| Crystal | Symmetry | Case | Theory | Remark | Result |
|---|---|---|---|---|---|
| Ge₄TeSe₃ | Pmn2₁, no. 31 | nitrogen at the selenium position (N_Se) | an ML model of the study of a defect (r2SCAN+rVV10, against HSE06's band edges) | further charges may be stable | defect formation energy E_f (EF at midgap, most favorable chemical potentials) 1.7 eV |
| CdTbAsSe | R3m, no. 160 | terbium vacancy (V_Tb), Δμ at the growth limit of lowest defect ΔHf | ML-r2SCAN+rVV10 with HSE06 band edges | further charges may be stable | defect formation energy with EF halfway between the VBM and CBM 2.1 eV |
| ZnGa₃ON₃ | P1, no. 1 | beryllium at the gallium position (Be_Ga) | an ML model of the study of a defect (r2SCAN, against HSE06's band edges) | further charges may be stable | defect formation energy E_f (EF at midgap, most favorable chemical potentials) 1.8 eV |
| iron diselenide | Pnnm, no. 58 | nitrogen at the selenium position (N_Se), Δμ at the growth limit of lowest defect ΔHf | ML-r2SCAN with HSE06 band edges | further charges may be stable | defect formation energy with EF halfway between the VBM and CBM 4.3 eV |
| calcium cyanamide | R-3m, no. 166 | lithium at the calcium position (Li_Ca), Δμ at the growth limit of lowest defect ΔHf | ML-r2SCAN with HSE06 band edges | further charges may be stable | defect formation energy with EF halfway between the VBM and CBM 1.4 eV |
| cadmium sulfide | P6₃mc, no. 186 | aluminum at the cadmium position (Al_Cd), Δμ at the growth limit of lowest defect ΔHf | ML-r2SCAN+rVV10 with HSE06 band edges | further charges may be stable | defect formation energy with EF halfway between the VBM and CBM -0.7 eV |
| LaP₇ | P2₁/c, no. 14 | carbon at the phosphorus position (C_P), Δμ at the growth limit of lowest defect ΔHf | ML-r2SCAN with HSE06 band edges | further charges may be stable | defect formation energy with EF halfway between the VBM and CBM 1.8 eV |
| LaIn₃O₆ | Ia-3, no. 206 | vanadium at the lanthanum position, Δμ at the growth limit of lowest defect ΔHf | ML-r2SCAN with HSE06 band edges | further charges may be stable | defect formation energy with EF halfway between the VBM and CBM -0.4 eV |
| ZnAl₂SnO₆ | Pc, no. 7 | hydrogen interstitial (Hᵢ), Δμ at the growth limit of lowest defect ΔHf | ML-r2SCAN with HSE06 band edges | further charges may be stable | defect formation energy with EF halfway between the VBM and CBM 0.3 eV |
| ScSbTe₃ | Pnma, no. 62 | selenium at the antimony position (Se_Sb), Δμ at the growth limit of lowest defect ΔHf | ML-r2SCAN+rVV10 with HSE06 band edges | further charges may be stable | defect formation energy with EF halfway between the VBM and CBM 1.2 eV |
| MoS2 | R3m | interstitial Na, in the growth that favours it most | ML-r2SCAN+rVV10 with HSE06 band edges | further charges may be stable | defect formation energy with EF halfway between the VBM and CBM 1.9 eV |
| LaV3O9 | P21/m | La on V's site, in the growth that favours it most | ML-r2SCAN with HSE06 band edges | further charges may be stable | defect formation energy with EF halfway between the VBM and CBM 4.2 eV |
| calcium zirconate | Pnma, no. 62 | hydrogen interstitial (Hᵢ) | an ML model of the study of a defect (r2SCAN, against HSE06's band edges, with one trapped carrier's self-interaction removed) | further charges may be stable | defect formation energy E_f (EF at midgap, most favorable chemical potentials) 0.7 eV |
| Cs3AcU2Se6 | C2/m | interstitial H, in the growth that favours it most | ML-r2SCAN+rVV10 with HSE06 band edges | further charges may be stable | defect formation energy with EF halfway between the VBM and CBM 1.1 eV |
| Mg2P2O7 | C2/m | Sc on Mg's site, in the growth that favours it most | ML-r2SCAN with HSE06 band edges | further charges may be stable | defect formation energy with EF halfway between the VBM and CBM 0.6 eV |
| In₇AlP₈ | F-43m, no. 216 | hydrogen interstitial (Hᵢ), Δμ at the growth limit of lowest defect ΔHf | ML-r2SCAN+rVV10 with HSE06 band edges | further charges may be stable | defect formation energy with EF halfway between the VBM and CBM 1.7 eV |